Estimates, from a fitted model

Columns: ML-estimated lattice constant a [nm]; ML-estimated enthalpy of formation [eV/atom]; ML-estimated bulk modulus [gigapascals]; ML-estimated volume per atom [Å³ per atom]
InSb0.58P0.42 [F-43m]: 0.634 -0.22 57 30
Bi₀.₃Na₀.₇V₀.₇Zr₀.₃O₃ [R3c]: 0.954 -2.47 63 14.0
TmCuMgP₂ [P-3m1]: 0.4046 -1.02 77 18.6
V₄Mn₃AgO₁₂ [Im-3]: 0.811 -2.22 197 10.3
Ag₀.₀₅Cu₀.₉₅Al₃P₂Se₂ [P-4m2]: 0.3960 -0.76 78 21
V₃Co₀.₆₅Ir₀.₃₅ [Pm-3n]: 0.4885 -0.29 218 13.2
HfSi2Ir2 [I4/mmm]: 0.4005 -0.93 227 14.9
H₈Ge₅C₄O₁₆N₈ [P4₂/mmc]: 0.757 -0.88 23.6 11.8
LiYCu₂B₂ [P-3m1]: 0.4914 -0.31 104 13.1
SrCuOF [P4/nmm]: 0.3828 -2.51 81 14.4
Ti5Sn3As [P63/mcm]: 0.858 -0.65 118 18.1
Pt₀.₉₆Pd₀.₀₄H [P-3m1]: 0.3858 0.06 201 9.0
Co7Ni [Fm-3m]: 0.5529 -0.02 183 11.2
LiMg₀.₉₈Zn₀.₀₂CdGe [F-43m]: 0.677 -0.27 51 18.4
Pt₅Ge₃Si [P6₃/mcm]: 0.797 -0.50 182 15.6
Yb6DySn6 [P6/mmm]: 0.713 -0.78 55 27
CsBe₄As₃ [P4/mmm]: 0.3832 -0.38 49.1 18.5
FeCoW₃O₈ [P6₃mc]: 0.5590 -1.84 170 11.1
Mn₂Si₀.₂Sb₀.₈ [P4/nmm]: 0.5073 -0.13 67 16.5
YOs₃C₂ [P6/mmm]: 0.5056 -0.17 266 13.3
Gd₂ZnRu [P4/mmm]: 0.4154 -0.37 73 22
SmZn₁.₆Ni₀.₄ [P6₃/mmc]: 0.704 -0.40 70 20
Eu₂CoSi₂O₇ [P-42₁m]: 0.806 -3.06 105 14.0
Ca0.85Mn0.15Cl2 [P42/mnm]: 0.852 -2.55 29.9 27
Dy₇InCo₄Ni₁₂ [P4/m]: 0.746 -0.36 112 15.9
Cs₂HfH₆ [P-31m]: 0.744 -0.41 18.3 18.1
ZrPS [P4/nmm]: 0.3757 -1.46 122 17.4
NbIrRu [F-43m]: 0.5000 -0.39 294 15.0
Dy₆Cd(SiSe₇)₂ [P6₃]: 1.029 -1.57 61 24
NaGaSSe [R-3m]: 0.4627 -1.12 34.9 23
MgReFe₀.₃Al₀.₇ [P6₃/mmc]: 0.6156 -0.17 138 15.8
F2 [P63/mmc]: 0.4390 -0.22 3.87 15.1